Estimates, from a fitted model

# ML-estimated elastic stiffness constant C44 [GPa]; ML-estimated bulk modulus B [GPa]; ML-estimated heat conductivity [W/(m K)]
Rb3NaCr2O8 = 14, 30.7, 1.5
intermetallic Nb$_{2}$Hf = 21, 140, 17
Zr$_{0.94}$Ti$_{0.06}$C$_{0.94}$ (zirconium titanium carbide) = 160, 221, 28
Fe0.95Mg0.05CO3 = 40, 119, 4.1
F2 = 1.7, 4.01, 2.3
CoPdF$_{4}$ (cobalt palladium fluoride) = 33, 91, 4.0
intermetallic CePt$_{3}$ = 47, 171, 5.1